Machine-learning estimates, not calculations

We ran surrogate r2SCAN+rVV10 on Fm-3m Rh(111) on P63/mmc Nb2GaC(0001) and found that its work of separation is 6.04 J/m². We ran surrogate r2SCAN+rVV10 on the DyH₂(110)/trigonal GeO₂(101̄1) interface (remark: this method failed a lab check: work of separation) and found that its work of separation is 2.55 J/m². When P-6m2 NbN(10-10) on R-3m PdCoO2(01-12) is calculated with surrogate r2SCAN+rVV10, the work of separation is 2.62 J/m². We ran surrogate r2SCAN+rVV10 on Mg(0001) on CeO2(111) (fluorite structure) (remark: this method failed a lab check: a work of adhesion's change between two substrates) and found that its work of separation is 1.69 J/m².